Estimates, from a fitted model

# ML-estimated bulk modulus [GPa]; ML-estimated Debye temperature [K]; ML-estimated coefficient of linear thermal expansion [ppm/°C]; ML-estimated highest zone-centre phonon frequency [cm⁻¹]; ML-estimated formation enthalpy [eV/at.]
NiBMo = 292, 590, 8, 600, -0.39
cadmium gallium indium selenide (CdGa1.8In0.2Se4) = 41.3, 220, 9, 260, -0.74
O5 Si1 Sr1 Ti1 = 120, 550, 9, 1000, -3.3
BiSiO3F = 66, 340, 10, 1000, -2.4
Gd2EuTe4 = 42.4, 170, 13, 170, -1.7
C12 Fe2 I4 N4 O13 = 14.5, 210, 16, 2300, -0.66
Sr2CaNi2Bi2O8 = 82, 320, 13, 680, -2.1
neodymium manganese tin oxide (Nd2MnSn2O9) = 171, 460, 6.9, 730, -2.7
intermetallic HoIrIn = 119, 210, 11, 200, -0.72
Ir0.91Se1.97Te0.03 = 113, 240, 9, 260, -0.40
rubidium nickel palladium oxide (Rb2NiPdO4) (P2/m) = 43.2, 240, 20, 690, -1.2
Ti3Si0.33Ge0.67C2 (P63/mmc) = 177, 730, 9, 680, -0.9
CrH4C3O5 (Pc) = 19.4, 360, 21, 3200, -1.0
intermetallic Al9BaMn2 = 73, 420, 15, 390, -0.23
Ti2C0.1N0.9 = 199, 620, 7.4, 660, -1.3
LiCr4GaO8 = 189, 610, 8, 720, -2.4
samarium aluminum nickel oxide (Sm2Al2NiO7) (I4/mmm) = 189, 580, 9, 770, -3.3
cesium sodium calcium fluoride (Cs0.4Na0.6CaF3) = 53, 400, 26, 450, -3.7
Be1 O3 Si1 = 126, 850, 5.7, 1100, -3.1
DyCu2Si = 104, 340, 14, 310, -0.54
intermetallic Ru3Sc = 208, 360, 10, 250, -0.22
SrSmS3 = 60, 280, 13, 340, -2.2
Al2 H2 O6 Si1 = 117, 810, 7.6, 2300, -2.8
barium tantalum oxide (Ba2Ta2O7) = 106, 350, 11, 860, -3.3